an ML model of a dielectric-dependent hybrid + spin-orbit coupling predicts that β-Al0.75Ga1.25O3/β-AlGaO3 on β-Al0.25Ga1.75O3(−201) (remark: this method failed a lab check) has a valence band offset E_v(β-Al0.75Ga1.25O3) − E_v(β-AlGaO3) of 0.08 eV.
ML-r2SCAN+rVV10 with HSE06 band edges predicts that an In(001) [I4/mmm]/MoTe2(0001) [P6_3/mmc] stack (remark: this method failed a lab check) has an E_c − E_F at the interface of 0.32 eV.
ML-r2SCAN+U gives BaSr2Be2Co2NiO10 [P6_3mc] (T/K = 300) a lattice thermal conductivity without isotope scattering of 4.6 W/m·K.
ML-DFT (r2SCAN) predicts that SrCa16Mn3Ga2Ni12 [P4/mmm] has an intraband plasma frequency of 2.53 eV.
ML-DFT (r2SCAN) predicts that Mg2AlN2 [R-3m] has a ρ(300 K) of 13.0 μΩ·cm.
ML-r2SCAN+rVV10 gives LuH2Br [R-3m] an electron effective mass m* of 0.79 mₑ.
ML-DFT (r2SCAN) predicts that Ga8GeAs6Te [F-43m] has a formation energy from the elements of -0.38 eV atom⁻¹.
ML-DFT (r2SCAN) predicts that Mn7Si2B6(001) surface [I-4m2] has a specific surface energy of 1.99 J/m².
ML-DFT (r2SCAN) gives CdSe(0001) contacted by Pd2Ga an interfacial energy of 0.87 J/m².
ML-r2SCAN+rVV10 gives Al37As34(11-20) surface [P3m1] a specific surface energy of 0.92 J/m².
ML-r2SCAN+rVV10 with HSE06 band edges predicts that ScVO4(110) [I4_1/amd] with a Si3Ge(110) [P-4m2] [diamond structure (100)] overlayer has a valence band offset E_v(Si3Ge) − E_v(ScVO4) of 3.47 eV.
ML-DFT (r2SCAN) predicts that a-SiO2/a-HfO2 (oxide layer: 50% Nb + 50% B) (remark: a learned potential made the glass; this method failed a lab check; the HfO2 is largely crystalline) has a change in threshold voltage of -0.188 V.
ML-HSE06 with spin-orbit coupling where it matters, averaged at 300 K, over all directions gives PbY2ThTe6 [C2/m] (carriers: holes) an average effective mass of holes with the HSE06 hybrid functional of 0.51 mₑ.
ML-r2SCAN+rVV10 gives C7H4ONBr [P2_1] an electron effective mass m* of 5.1 mₑ.
ML-r2SCAN+rVV10 with HSE06 band edges predicts that a Sr2Nb5O9(001) [P4/mmm]/AgScSe2(0001) [P-3m1] stack (remark: this method failed a lab check) has an E_c − E_F at the interface of 0.27 eV.
an ML model of a learned potential gives a-As56S23Si11Sb10 a ρ_mass of 3.89 g/cc.
ML-r2SCAN+rVV10 gives AgMg2GaTe4 [Cm] a bulk modulus B of 40.1 GPa.
ML-r2SCAN with HSE06 band edges gives a nickel vacancy in Na4Np2Ta2Ni3Se14 [C2/c] (remark: further charges may be stable) an acceptor level (0/-1) above E_v of 0.75 eV.
an ML model of the study of adsorption in HSE06 (starting from r2SCAN+rVV10's structures) gives the (121) surface of Mg2ZnCd2HgTe6 [P-1] a HSE06-calculated oxygen adsorption energy ΔE_O of 1.27 eV.
ML-DFT (r2SCAN) gives a-Si0.57Ba0.25Ca0.18OxNy (N/(N+O) = 0.08) (remark: a learned potential made the glass) an ε(0) of 9.4.
ML-r2SCAN+rVV10 predicts that a-Hf0.46Zr0.43Al0.11OxNy (N/(N+O) = 0.16) (remark: a learned potential made the glass) has a tensile modulus of 151 GPa.
ML-hybrid DFT (HSE06) gives a-Si0.6Mg0.34Ti0.06OxNy (N/(N+O) = 0.35) (remark: a learned potential made the glass) a predicted electronic band gap taking tail states into account of 3.47 eV.
ML-r2SCAN+rVV10 predicts that Ag8SiTe6 [Pmn2_1] has an electron effective mass m* of 0.152 mₑ.
ML-r2SCAN+rVV10 predicts that LaAl2PBr6 [Pbcm] (remark: without LO-TO splitting) has a top zone-centre optical mode of 499 cm⁻¹.
an ML model of the study of adsorption in HSE06 (starting from r2SCAN's structures) predicts that Zr6PdSb2(11-20) surface [P-62m] has an OH adsorption energy (HSE06) of -2.63 eV.
ML-r2SCAN+rVV10 predicts that NdSe(100) [Fm-3m] covered by TaN(11-20) [P-62m] (remark: this method failed a lab check) has a work per unit area to separate the interface into two free surfaces of 2.10 J/m².
ML-r2SCAN+rVV10 predicts that Pnnm Pd2B(110) on I4/mmm Ba4Sb2O(101) (remark: this method failed a lab check) has a work per unit area to separate the interface into two free surfaces of 1.63 J/m².
ML-DFT-LDA gives SnGe2(010) surface [Cmcm] a specific surface energy of 0.83 J/m².
ML-r2SCAN+rVV10 gives SrS2(001) [I4/mcm] covered by BaTiO3(110) [P4mm], fit 2 (remark: this method failed a lab check) a work per unit area to separate the interface into two free surfaces of 1.11 J/m².
ML-DFT (r2SCAN) predicts that Gd4SbO4Cl [P2/m] has a r2SCAN electronic dielectric constant of 7.04.
ML-DFT (r2SCAN) predicts that Fr2LaYSe4O16 [P-3] has an electron effective mass m* of 0.65 mₑ.
ML-DD-RSH-CAM predicts that Cl on Sb's site in Ba4BiSbO [Cmcm] (remark: further charges may be stable) has a donor level (+1/0) above E_v of 1.29 eV.